Estimates, from a fitted model

For each compound: ML-estimated band gap [eV]; ML-estimated Debye temperature Θ_D [K]; ML-estimated average volume per atom [Å³]; ML-estimated bulk modulus [GPa]; ML-estimated indentation hardness [GPa]
Ca5B2C5 | 1.40 459 15.93 80 6.0
CsCr3S5 | 1.27 311 20.1 64 4.04
Pb0.5Sn0.5Ge0.3Te0.7 | 0.36 143 30.7 32 1.08
KBaH3 | 4.31 266 20.7 21 1.36
Cs2Sn2.99Hf0.01Sb2S10 | 2.27 186 28.3 21 1.04
KCdAuO2 | 2.37 207 18.29 54 2.25
orthorhombic CsAlZnSe3 [Cmcm] | 3.29 172 29.7 21 1.55
Tb3CrS6 | 1.37 314 20.1 90 4.30